Properties predicted by machine learning for materials that may not exist (not first-principles results):

Ag$_3$PTe$_4$ [Pmn2$_1$] by ML-r2SCAN+rVV10 -> 12 component of the elastic stiffness tensor in Voigt notation 35 GPa
V$_2$SiN [P6$_3$/mmc] by ML-r2SCAN -> longitudinal sound velocity 8.2 km/s
AlB$_2$(0001)/TbHg(100) interface by ML-r2SCAN+rVV10 -> work function of AlB$_2$ minus that of TbHg 2.8 eV
InTm$_7$O$_{12}$ [P$\bar{1}$], point defect Tm$_\text{In}$, at the allowed chemical potentials that minimize its formation energy by ML-r2SCAN with HSE06 band edges (remark: further charges may be stable) -> energy of formation for net charge 0 with the electron chemical potential at the VBM -0.1 eV